These calculated values have been blurred a little, so none is exact

## 4H-carborundum, vacant C site neighboring Ti substituting for Si (VC–TiSi)
approximate HSE06 hybrid DFT results
association energy (isolated defects minus complex) for (Ti_Si–Va_C)^+ from Ti_Si^0 + Va_C^+: 1.33 eV

## hafnium dioxide in #29, vacant Hf site neighboring F substituting for O (VHf–FO)
approximate HSE06 hybrid DFT results
remark: F_O–v_Hf(+1) can rearrange into a lower defect; the host may rearrange around F_O–v_Hf(+1); F_O–v_Hf can rearrange into a lower defect; v_Hf(0) can rearrange into a lower defect; the host may rearrange around v_Hf(0); v_Hf can rearrange into a lower defect
association energy (isolated defects minus complex) for (F_O–Va_Hf)^+ from F_O^+ + Va_Hf^0: 0.61 eV

## diamond cubic Si in Fd-3m, Sn on Si's site next to interstitial C
approximate HSE06 hybrid DFT results
association energy (isolated defects minus complex) for E_F at the VBM: 0.3 eV

## gallium mononitride, vacant N site neighboring a vacant Ga site (VN–VGa)
approximate HSE06 hybrid DFT results
association energy (isolated defects minus complex) for (Va_Ga–Va_N)^3+ from Va_Ga^+ + Va_N^2+: 1.83 eV

## ordered Hf0.5Zr0.5O2 in #7, La substituting for Zr neighboring La substituting for Zr (LaZr–LaZr), long-range-ordered alloy
approximate HSE06 hybrid DFT results
remark: La_Zr–La_Zr(0) has rearranged away from the named sites; the host may rearrange around La_Zr–La_Zr(0)
association energy (isolated defects minus complex) for (La_Zr–La_Zr)^0 from La_Zr^0 + La_Zr^0: 1.12 eV